Surrogate-model predictions

compound	symmetry	case	theory	remark	result
HfO2	-	Br interstitial, q = +3, monoclinic	ML-r2SCAN	-	migration energy 2.67 eV
m-ZrO2	-	nearest-neighbor pair of Ge in place of one Zr atom and B in place of one Zr atom	surrogate HSE06	shallow levels aren't counted	+2/+1 thermodynamic level (from VBM) 0.51 eV
θ-Al2O3	-	one Ag atom in place of a host Al atom with one Cu atom in an interstitial position as its nearest neighbour	estimated HSE06	shallow levels aren't counted	thermodynamic charge transition level (0/-1) from the valence band 3.29 eV
4H-SiC	-	nearest-neighbor pair of a P_C substitution and Ga in place of one C atom	ML-HSE06	-	binding energy (positive if they attract) (between neutral defects) 2.32 eV
CdTe	F-43m	Cd-site C with an adjacent Cd vacancy in charge state 0, zinc-blende	ML-r2SCAN	-	rate-limiting migration barrier 2.18 eV
wurtzite AlN	P63mc	Zn on Al's site next to interstitial C	ML-HSE06	shallow levels aren't counted	E(+3/+1) − E_VBM 1.46 eV
GaP	-	N on P moving with a neighbouring V_P in the +1 charge state, zinc-blende	estimated HSE06	-	activation energy for migration 2.79 eV
zinc-blende GaAs	F-43m	nearest-neighbour configuration of one Sc atom in place of a host Ga atom and a single Te atom replacing As	ML-HSE06	-	stabilization energy of the pair in Sc_Ga(0) + Te_As(+1) → Sc_Ga–Te_As(+1) 0.09 eV
silicon	-	Na_i interstitial beside Bi on the Si site	ML-HSE06	shallow levels aren't counted	position of the +2/+1 level above the VBM 0.78 eV
wurtzite GaN	-	complex of a Cl_i interstitial and a Li interstitial	ML-predicted HSE06	shallow levels aren't counted	position of the +1/0 level above the VBM 2.06 eV
quartz-type GeO2	-	Na_Ge-Zn_Ge complex	ML-HSE06	-	binding energy with pair and constituents neutral 2.46 eV
α-quartz SiO2	-	B_Si-Cr_i pair	ML-predicted HSE06	-	defect-pair binding energy for B_Si(-1) + Cr_i(+1) → B_Si–Cr_i(0) 1.86 eV
WSe2	P63/mmc	Ca migration by the interstitial mechanism, bulk 2H, charge +2	ML-HSE06	-	migration energy 1.39 eV
β-Ga2O3	-	Cu_Ga-F_i pair	ML-HSE06	shallow levels aren't counted	thermodynamic -1/-2 level above the valence band 2.35 eV
β-Si3N4	P63/m	nearest-neighbour pair of the Ta-on-Si substitution and one B atom in place of a host Si atom	surrogate HSE06	shallow levels aren't counted	E(+1/0) − E_VBM 0.23 eV